# Learned estimates of DFT results for materials that may not exist

Ca6Rh2Au (Immm) by ML-r²SCAN => ħω_p (max) 2.5 eV
Ge8 Ru1 (I4/mmm) by ML-r²SCAN => ħω_p (max) 5.2 eV
Cu1 In1 Ti6 (P-6m2) by ML-r²SCAN => ħω_p (max) 1.7 eV
ordered Sr2SbTe0.5Se0.5Ir (P3m1) by ML-r2SCAN+rVV10 => ħω_p (max) 3.6 eV